IrTe₂/single-layer Sb₂Te₃ by ML-r2SCAN+rVV10 → unrelaxed work of adhesion 0.34 J/m²
V(110)/single-layer WSe₂ by ML-r2SCAN+rVV10 with HSE06 band edges (remark: this method failed a lab check) → barrier height Φ_Bn 0.82 eV
amorphous Si62Y21La14Ta3 oxide by an ML model of a learned potential → mass density 3.67 g/cm^3
NiCo5Y4 (P4/mmm), (105) surface by ML-r²SCAN → surface energy γ 1.43 J/m²
crystalline Zr3MoN4 on amorphous Al2O3 with 4.5 O/nm² between them by ML-r²SCAN (remark: a learned potential made the glass; this method failed a lab check) → effective gate work function φ_m,eff 4.74 eV
Fr2(OH)Cl (P21/m) by ML-r2SCAN+rVV10 → hole eff. mass 6.0 m_e
Zn8Rh (I4/mmm), (107) surface by ML-r²SCAN → surface energy γ 0.95 J/m²
rhombohedral KAg₄As₂ (0001) surface (R3̄m) by ML-r2SCAN+rVV10 → surface energy γ 0.52 J/m²